Estimated by a model fitted to DFT

crystal  theory  remark  result
Hf3AlN(010) on OsAl2(101)  surrogate r2SCAN+rVV10  this method failed a lab check: work of separation  interface separation energy 5.18 J/m^2
Ga2AsP(001) [zincblende (100)] on LaScO3(001)  surrogate r2SCAN+rVV10  -  interface separation energy 1.23 J/m^2
Fd-3m Si(110) on F-43m BN(110)  surrogate r2SCAN+rVV10  -  interface separation energy 1.07 J/m^2
Fddd RuAl2(101) on Fm-3m SrO(100)  surrogate r2SCAN+rVV10  -  interface separation energy 0.99 J/m^2
Pd3Te2(010) on Zn3P2(100)  surrogate r2SCAN+rVV10  this method failed a lab check: work of separation  interface separation energy 1.48 J/m^2
tetragonal MoO2(001) on Ca2ZnN2(001)  surrogate r2SCAN+rVV10  this method failed a lab check: work of separation  interface separation energy 2.15 J/m^2
tetragonal HfO2(001) on Cu2WS4(001)  surrogate r2SCAN+rVV10  -  interface separation energy 0.26 J/m^2
CuAl2-structured Ni2B(112) with a Cr(110) overlayer  surrogate r2SCAN+rVV10  this method has passed no lab check, and failed one on pairs that react  work of interfacial separation per unit area 4.52 J/m^2
Tb(0001) on Ti8C5(0001)  surrogate r2SCAN+rVV10  -  interface separation energy 3.56 J/m^2
LaRh(010) on NaI(100)  surrogate r2SCAN+rVV10  this method failed a lab check: work of separation  interface separation energy 0.38 J/m^2
BiO2(100) on InGaN2(010) [wurtzite (10-10)]  surrogate r2SCAN+rVV10  -  interface separation energy 1.28 J/m^2
Fm-3m Xe(110) on P4mm PbTiO3(100)  surrogate r2SCAN+rVV10  -  interface separation energy 0.21 J/m^2